Surrogate-model predictions

bcc V (100) on Heusler Co$_2$FeGa (100) was studied in estimated r²SCAN+rVV10, where its work per unit area to separate the interface into two free surfaces equals 4.87 J/m2.
Within estimated r²SCAN+rVV10, cubic Fe (110) on rhombohedral RbYS$_2$ (11$\bar{2}$0) (remark: this method failed a lab check: work of separation) is found to have a work per unit area to separate the interface into two free surfaces of 1.31 J/m2.
Within estimated r²SCAN+rVV10, hexagonal Be (10$\bar{1}$0) on orthorhombic PdGe (011) is found to have a work per unit area to separate the interface into two free surfaces of 2.31 J/m2.
bcc W (100) on rhombohedral NaHoS$_2$ (10$\bar{1}$4) was studied in estimated r²SCAN+rVV10 (remark: this method failed a lab check: work of separation), where its work per unit area to separate the interface into two free surfaces equals 1.76 J/m2.
Fm-3m Co(111) on Fm-3m Pb(100) was studied in estimated r²SCAN+rVV10, where its work per unit area to separate the interface into two free surfaces equals 2.13 J/m2.
rhombohedral Al$_2$O$_3$ (11$\bar{2}$3) on tetragonal Ca$_3$BN$_3$ (110) was studied in estimated r²SCAN+rVV10, where its work per unit area to separate the interface into two free surfaces equals 1.92 J/m2.
R-3m PtCoO2(01-12) on P63/mmc Mo2GaC(10-12) was studied in estimated r²SCAN+rVV10, where its work per unit area to separate the interface into two free surfaces equals 2.36 J/m2.
Within estimated r²SCAN+rVV10, Pmmn Cu3Al(021) on P63mc BeO(10-10) (remark: this method failed a lab check: work of separation) is found to have a work per unit area to separate the interface into two free surfaces of 1.38 J/m2.